Rough figures, taken from calculations and perturbed at random.

As for the AlAs–GaAs1−xPx (x = 0.5625) heterointerface (substrate: AlAs(001)), the valence band lineup (AlAs measured from GaAs0.4375P0.5625) with approximate HSE06 + SOC comes out at about -0.5 eV.
We consider the KNbO3–BaxCa1−xZrO3 (x = 0.5) heterointerface (substrate: Ba0.5Ca0.5ZrO3(001)), for which the approximate dielectric-dependent hybrid + SOC valence band lineup (KNbO3 measured from Ba0.5Ca0.5ZrO3) is 0.51 eV.
The approximate HSE06 + SOC valence band lineup (Al0.375Ga0.625P measured from AlP) for Al0.375Ga0.625P/AlP on GaP(001) is 0.48 eV.
Approximate HSE06 + SOC valence band lineup (InP measured from AlAs0.5625Sb0.4375) for the InP–AlAs1−xSbx (x = 0.4375) heterointerface (substrate: InP(001)): about -0.58 eV.
The valence band lineup (KNbO3 measured from Ba0.5Pb0.5Sn0.25Ti0.75O3) that approximate dielectric-dependent hybrid + SOC assigns to the KNbO3–Ba0.5Pb0.5Sn0.25Ti0.75O3 heterointerface (substrate: La0.5Y0.5ScO3(001)) is -0.31 eV.
With the approximate HSE06 + SOC functional, the valence band lineup (Hg0.3125Cd0.6875Te measured from Cd0.1875Mg0.8125Te) for the HgxCd1−xTe (x = 0.3125)–CdxMg1−xTe (x = 0.1875) heterointerface (substrate: MgTe(001)) works out to 0.69 eV.
The approximate HSE06 + SOC functional places the valence band lineup (Al0.875Ga0.125As0.5625P0.4375 measured from GaAs0.6875P0.3125) for the Al0.875Ga0.125As0.5625P0.4375–GaAs1−xPx (x = 0.3125) heterointerface (substrate: GaAs0.6875P0.3125(001)) at -0.6 eV.
The valence band lineup (Si0.9375Sn0.0625 measured from Si0.84375Ge0.15625) obtained with approximate HSE06 + SOC for the Si1−xSnx (x = 0.0625)–Si1−xGex (x = 0.15625) heterointerface (substrate: Si0.75Ge0.25(001)) is 0.09 eV.
The table lists the approximate HSE06 + SOC valence band lineup (AlAs measured from Al0.375Ga0.625As0.6875Sb0.3125) for the AlAs–Al0.375Ga0.625As0.6875Sb0.3125 heterointerface (substrate: In0.5625Al0.4375P(001)) as about -0.90 eV.
Based on approximate HSE06 + SOC, the valence band lineup (GaAs0.8125Sb0.1875 measured from In0.5Ga0.5P) for GaAs0.8125Sb0.1875/In0.5Ga0.5P on GaAs(001) is estimated at 0.87 eV.
We consider the GaAs–Si0.0625Ge0.8125Sn0.125 heterointerface (substrate: Ge(110)), for which the approximate HSE06 + SOC valence band lineup (GaAs measured from Si0.0625Ge0.8125Sn0.125) is -0.8 eV.
The approximate dielectric-dependent hybrid + SOC valence band lineup (β-Al0.25Ga1.75O3 measured from β-Al1.25Ga0.75O3) for the β-(AlxGa1−x)2O3 (x = 0.125)–β-(AlxGa1−x)2O3 (x = 0.625) heterointerface (substrate: β-Ga2O3(010)) (remark: this method failed a lab check: barrier for holes) is 0.2 eV.
Within approximate dielectric-dependent hybrid + SOC, the valence band lineup (K0.5Ag0.5TaO3 measured from K0.5Na0.5TaO3) for the KxAg1−xTaO3 (x = 0.5)–KxNa1−xTaO3 (x = 0.5) heterointerface (substrate: K0.5Na0.5TaO3(001)) comes to about 0.3 eV.
Based on approximate HSE06 + SOC, the valence band lineup (In0.3125Al0.625Ga0.0625As measured from GaAs0.1875Sb0.8125) for the In0.3125Al0.625Ga0.0625As–GaAs1−xSbx (x = 0.8125) heterointerface (substrate: InP(110)) is estimated at -1.14 eV.
Our approximate HSE06 + SOC estimate of the valence band lineup (InAs0.8125Sb0.1875 measured from AlAs0.0625Sb0.9375) for InAs0.8125Sb0.1875/AlAs0.0625Sb0.9375 on InAs(001) is 0.03 eV.
Note that the approximate dielectric-dependent hybrid + SOC valence band lineup (LaScO3 measured from KTa0.75Sb0.25O3) for LaScO3/KTa0.75Sb0.25O3 on SrHfO3(001) is about 0.1 eV.
Using approximate HSE06 + SOC, we find that the valence band lineup (Zn0.3125Cd0.6875Se measured from GaP0.1875Sb0.8125) for the ZnxCd1−xSe (x = 0.3125)–GaP1−xSbx (x = 0.8125) heterointerface (substrate: InAs(110)) is -1.32 eV.
